Estimates from a network trained on simulations (not first-principles results).

1. YAg$_3$Ge$_2$Sb [R$\bar{3}$m]: ML-r2SCAN hydrostatic bulk modulus 77 GPa
2. HfIn$_4$Pt [C2/m]: ML-r2SCAN hydrostatic bulk modulus 79 GPa
3. SnCa$_{19}$ [P4/mmm]: ML-r2SCAN hydrostatic bulk modulus 18 GPa
4. Ta$_2$V$_3$Zn$_2$Mo$_3$P$_{10}$ [Pmc2$_1$]: ML-r2SCAN hydrostatic bulk modulus 161 GPa
5. DyMn$_2$ [Cmcm]: ML-r2SCAN hydrostatic bulk modulus 56 GPa
6. LaYH$_4$ [I4$_1$/amd]: ML-r2SCAN hydrostatic bulk modulus 75 GPa
7. Er$_4$OC$_2$Bi [P$\bar{6}$m2]: ML-r2SCAN hydrostatic bulk modulus 107 GPa
8. La$_3$Zn$_3$GaNi$_{10}$ [C2/m]: ML-r2SCAN hydrostatic bulk modulus 117 GPa
9. Na$_3$Sc$_2$(NbO$_4$)$_3$ [Cc]: ML-r2SCAN hydrostatic bulk modulus 112 GPa
10. AlCo$_3$ [Pmmn]: ML-r2SCAN hydrostatic bulk modulus 182 GPa
11. MgSeO$_4$ [Cm]: ML-r2SCAN hydrostatic bulk modulus 50 GPa
12. Sr$_2$CuAg [P2$_1$/m]: ML-r2SCAN hydrostatic bulk modulus 30 GPa